Estimates, from a fitted model

# ML-estimated average volume per atom [Å³]; ML-estimated hardness [GPa]; ML-estimated heat of formation [eV/at.]
TlFeSCl8 = 26.9 0.87 -0.78
Ba2NiW4Br2O10 = 15.71 6.6 -2.2
Na2H10SSe5 = 17.58 0.78 -0.33
LiAl3O8 = 9.23 9.8 -2.4
CsBiP2Se6 (No. 4) = 29.1 1.52 -0.48
HfTa4N5 = 10.81 22.5 -1.4
K2Ca6As12Pb3O40 = 14.27 4.15 -2.0
YSb2ClO9 = 14.82 3.91 -1.5